Surrogate-model predictions for real and hypothetical materials (not simulated directly).

[ML-r2SCAN+rVV10 with HSE06 band edges] orthorhombic CsAsS2 (space group Pbca), V_S, at the chemical potential limit most favorable to the defect (remark: further charges may be stable): formation energy with Fermi level in mid gap = 1.01 eV
[ML-r2SCAN+rVV10 with HSE06 band edges] zircon-type ZrSiO4(100)/chalcopyrite AgAlTe2(101) heterostructure: valence offset (film less substrate) = -4.11 eV
[ML-r2SCAN] triclinic Al3AgK2F12 (space group P-1), at 300 kelvin: isotopically pure lattice thermal conductivity = 1.21 W/(m K)
[ML-r2SCAN+rVV10 with HSE06 band edges] P-3m1 PdTe2(0001) on P63mc CdS(10-10), fit 3 (remark: this method failed a lab check): electron barrier = 0.85 eV
[ML-HSE06] orthorhombic Ag5PS4Br2 (space group Amm2): predicted band gap = 2.26 eV
[ML-r2SCAN+rVV10] monoclinic MoTe2(001)/cubic CsBr(110) (remark: this method failed a lab check): work of separation = 0.24 J/m²
[ML-r2SCAN] trigonal Li3KSi4O10 (11-20) (space group P3m1), from the bulk band edges: ionization potential = 6.97 eV
[ML-r2SCAN] amorphous Al54Hf31B15 oxide (remark: a learned potential made the glass): static dielectric constant = 11.0